Machine-learning estimates, not calculations

ε-Ni3N(0001) on top of rhombohedral MoB2(10-14) | surrogate r2SCAN+rVV10 | work of separation: 4.2 J/m²
Fd-3m LaRu2(111) on Fm-3m PbTe(111) | surrogate r2SCAN+rVV10 (remark: this method failed a lab check: work of separation) | work of separation: 2.24 J/m²
P63/mmc Ru(0001) on P63/m Ti3Se4(10-10) | surrogate r2SCAN+rVV10 | work of separation: 2.26 J/m²
hexagonal Hf(0001) on top of cubic HfW2(100) | surrogate r2SCAN+rVV10 | work of separation: 4.67 J/m²
Mo-ended SrMoO3(001)/Mg(0001) interface | surrogate r2SCAN+rVV10 (remark: this method has passed no lab check, and failed one on pairs that react) | work of separation: 1.52 J/m²
L12-ordered CuAu3(100) on top of orthorhombic ZrPtGe(100) | surrogate r2SCAN+rVV10 | work of separation: 3.91 J/m²
cubic Sc3InN(110) on top of hexagonal BN(0001) | surrogate r2SCAN+rVV10 (remark: this method failed a lab check: work of separation) | work of separation: 0.55 J/m²
cubic Fe(110) on top of cotunnite-type BaH2(100) | surrogate r2SCAN+rVV10 (remark: this method failed a lab check: work of separation) | work of separation: 1.76 J/m²
cubic InP(111)A on top of cubic Rb2O(111) | surrogate r2SCAN+rVV10 | work of separation: 0.45 J/m²
P63/mmc Cd(10-11) on P-62m TaN(10-11) | surrogate r2SCAN+rVV10 | work of separation: 1.71 J/m²
tetragonal YSi2(101) on top of orthorhombic Ir2Si(001) | surrogate r2SCAN+rVV10 | work of separation: 3.44 J/m²
hexagonal WN(0001) on top of cubic CaS(100) | surrogate r2SCAN+rVV10 (remark: this method failed a lab check: work of separation) | work of separation: 1.39 J/m²
F-43m ZnTe(110) on Fd-3m Ca2Ta2O7(110) | surrogate r2SCAN+rVV10 | work of separation: 0.35 J/m²
α-Ga(100) on top of CsCl-type HoMg(100) | surrogate r2SCAN+rVV10 | work of separation: 2.67 J/m²
rhombohedral RbLaS2(0001) on top of trigonal SrGeTeO6(11-22) | surrogate r2SCAN+rVV10 | work of separation: 0.34 J/m²
orthorhombic PdSi(011) on top of TiSi2(010) [Cmcm] | surrogate r2SCAN+rVV10 | work of separation: 2.89 J/m²
cubic ZrMo2(100) on top of cubic YSb(100) | surrogate r2SCAN+rVV10 | work of separation: 2.15 J/m²
cubic FeNi3(100) on top of cubic NaCl(100) | surrogate r2SCAN+rVV10 (remark: this method failed a lab check: work of separation) | work of separation: 0.43 J/m²
rhombohedral NiS(11-20) on top of hexagonal MoP(10-11) | surrogate r2SCAN+rVV10 | work of separation: 2.57 J/m²
cubic CoSi(111) on top of tetragonal WSi2(001) | surrogate r2SCAN+rVV10 | work of separation: 4.44 J/m²
CsCl-type TbMg(100) on top of NaCl-type NaH(100) | surrogate r2SCAN+rVV10 (remark: this method failed a lab check: work of separation) | work of separation: 0.85 J/m²
tetragonal TiH2(112) on top of antifluorite K2S(111) | surrogate r2SCAN+rVV10 (remark: this method failed a lab check: work of separation) | work of separation: 0.65 J/m²
RuAl(110) on TaN(11−20) (ε-TaN structure) | surrogate r2SCAN+rVV10 (remark: this method has passed no lab check, and failed one on pairs that react) | work of separation: 3.15 J/m²
cubic LuMg(110) on top of orthorhombic Pd3S(001) | surrogate r2SCAN+rVV10 | work of separation: 3.71 J/m²
hexagonal CdS(10-10) on top of cubic K2PtCl6(100) | surrogate r2SCAN+rVV10 | work of separation: 0.31 J/m²
Fm-3m HfN(100) on I-42d MgGeAs2(110) | surrogate r2SCAN+rVV10 (remark: this method failed a lab check: work of separation) | work of separation: 1.6 J/m²
D8m W5Si3(100) on top of cubic Mo3Ge(100) | surrogate r2SCAN+rVV10 | work of separation: 4.06 J/m²
A15 Nb3Te(110) on top of hexagonal LiO(11-20) | surrogate r2SCAN+rVV10 (remark: this method failed a lab check: work of separation) | work of separation: 6.94 J/m²
tetragonal MoO2(100) on top of orthorhombic Ni3B(001) | surrogate r2SCAN+rVV10 | work of separation: 1.66 J/m²
body-centered cubic V(100) on top of orthorhombic V3B4(112) | surrogate r2SCAN+rVV10 | work of separation: 4.71 J/m²
Fd-3m HfMo2(111) on Pm-3m KHgF3(110) | surrogate r2SCAN+rVV10 (remark: this method failed a lab check: work of separation) | work of separation: 4 J/m²
P-62m TaN(10-10) on P-3m1 Rb2PtC2(11-20) | surrogate r2SCAN+rVV10 (remark: this method failed a lab check: work of separation) | work of separation: 1.52 J/m²